## SrPTe3 [P21/c]
ML-HSEsol results
static dielectric constant: 12

## C2/m AlWO4 (20-1)/Pnma lanthanum gallate (100)
ML-r2SCAN+rVV10 results
remark: this method failed a lab check
work of separation: 1.3 J/m²

## CuHg2GaS4 [I-4], Na on Hg's site, in the growth that favours it most
ML-r2SCAN with HSE06 band edges results
remark: further charges may be stable
formation energy ΔE_f with the Fermi level at the center of the bandgap: 0.5 eV

## Cd4OS3 [Pmn21], N(O)
ML-r2SCAN with HSE06 band edges results
remark: further charges may be stable
ε(0/−1) − E_v: 1.0 eV

## CaRuSn [P4/nmm], (001) surface
ML-r2SCAN results
specific surface energy: 0.4 J/m²

## MoO3 (molybdic oxide) [Pbcm], pair of O_Mo and Mo_O antisite defects, charge: 0
ML-r2SCAN+U results
antisite pair formation energy (nearby sites): 7.7 eV

## FeV3(AsO4)6 [R3]
ML-r2SCAN+U results
estimated bandgap energy: 2.2 eV

## K2TeS4 [C2/m]
ML-r2SCAN+rVV10 results
modulus of rigidity: 14 GPa